Crystal, Symmetry, Method, Formation energy [eV per atom]
triclinic AgCsLa2S2Se2, "P-1, triclinic", ML-r²SCAN+rVV10, -1.88